{"formula": "interface between W3Os and a-SiO2", "xc": "ML-r2SCAN", "remark": "a learned potential made the glass; this method failed a lab check", "effective work function [eV]": 4.26}